Machine-learning estimates (not simulated directly):

Y$_{3}$Co$_{2}$Al (01$\bar{1}$3) surface (P$\bar{3}$m1) by ML-r2SCAN+rVV10 => vacuum work function 3.40 eV
Sn$_{2}$OsRu (1 1 1) surface (Fm$\bar{3}$m) by ML-r²SCAN => vacuum work function 4.58 eV
TiMo$_{2}$Ge$_{6}$ (0 0 1) surface (C222) by ML-r²SCAN => vacuum work function 4.23 eV
RbRh2Mn3 (Cmmm), (221) surface by ML-r²SCAN => vacuum work function 2.93 eV
Mg$_{3}$ZrGaPdPt$_{5}$ (11$\bar{2}$0) surface (R$\bar{3}$) by ML-r²SCAN => vacuum work function 4.20 eV
MgTiIrPt (P1), (1-10) surface by ML-r²SCAN => vacuum work function 4.23 eV
La2YRhAl3Se2 (Amm2), (013) surface by ML-r²SCAN => vacuum work function 3.21 eV
Ga$_{4}$NiAu (1 0 1) surface (P4/mmm) by ML-r²SCAN => vacuum work function 4.39 eV